# A fitted model's guesses for known or invented materials

Calculations on NbCo₄P [F4̄3m, cubic] with ML-r2SCAN, quasi-harmonic to first order yield a r2SCAN-calculated average linear thermal expansivity at room temperature of 10.6 ×10⁻⁶ K⁻¹.
Calculations on CaNi3O4 [Cm] with ML-r2SCAN, quasi-harmonic to first order yield a r2SCAN-calculated average linear thermal expansivity at room temperature of 7.2 ×10⁻⁶ K⁻¹.
With ML-r2SCAN+rVV10, quasi-harmonic to first order, we obtain for SbSe₇O₁₈ [R3̄, rhombohedral] a r2SCAN-calculated average linear thermal expansivity at room temperature of 16.5 ×10⁻⁶ K⁻¹.
With ML-r2SCAN+rVV10, we obtain for W2SeS3 [P-6m2] an average linear thermal expansion coefficient at room temperature of 6.9 ×10⁻⁶ K⁻¹.
With ML-DFT-r2SCAN, we obtain for Y₇Al₂Bi₃C₄ [P4/mmm, tetragonal] an average linear thermal expansion coefficient at room temperature of 9.6 ×10⁻⁶ K⁻¹.
With ML-r2SCAN, quasi-harmonic to first order, we obtain for ScRhNi [Pmm2, orthorhombic] a r2SCAN-calculated average linear thermal expansivity at room temperature of 10.5 ×10⁻⁶ K⁻¹.
Calculations on CGe₃O₈ [Pmmm, orthorhombic] with ML-r2SCAN, quasi-harmonic to first order yield a r2SCAN-calculated average linear thermal expansivity at room temperature of 5.5 ×10⁻⁶ K⁻¹.
Calculations on CaBeGe [P6₃/mmc, hexagonal] with ML-r2SCAN, quasi-harmonic to first order yield a r2SCAN-calculated average linear thermal expansivity at room temperature of 12.8 ×10⁻⁶ K⁻¹.
With ML-r2SCAN, quasi-harmonic to first order, we obtain for ordered Ga₀.₇₅Al₁.₂₅S₃ [Ia3̄d, cubic] a r2SCAN-calculated average linear thermal expansivity at room temperature of 8.8 ×10⁻⁶ K⁻¹.
With ML-r2SCAN, quasi-harmonic to first order, we obtain for Y₂Ir₂O₇ (yttrium iridate) [Fd3̄m, cubic] a r2SCAN-calculated average linear thermal expansivity at room temperature of 6.9 ×10⁻⁶ K⁻¹.
With ML-r2SCAN, quasi-harmonic to first order, we obtain for Y₅LiMg₂ [Pnma, orthorhombic] a r2SCAN-calculated average linear thermal expansivity at room temperature of 13.5 ×10⁻⁶ K⁻¹.
With ML-r2SCAN+rVV10, quasi-harmonic to first order, we obtain for Bi₆As [R3̄m, rhombohedral] a r2SCAN-calculated average linear thermal expansivity at room temperature of 13.2 ×10⁻⁶ K⁻¹.
With ML-r2SCAN, quasi-harmonic to first order, we obtain for KBaO₃ [I4/mcm, tetragonal] a r2SCAN-calculated average linear thermal expansivity at room temperature of 25.9 ×10⁻⁶ K⁻¹.
Calculations on LaScAl₂AgMo₃ [P3̄m1, trigonal] with ML-r2SCAN, quasi-harmonic to first order yield a r2SCAN-calculated average linear thermal expansivity at room temperature of 8.7 ×10⁻⁶ K⁻¹.
With ML-DFT-r2SCAN, we obtain for ScSi [Cmcm] an average linear thermal expansion coefficient at room temperature of 9.4 ×10⁻⁶ K⁻¹.
Calculations on C₁₄H₁₅FeNO₂ [P2₁, monoclinic] with ML-r2SCAN, quasi-harmonic to first order yield a r2SCAN-calculated average linear thermal expansivity at room temperature of 21.4 ×10⁻⁶ K⁻¹.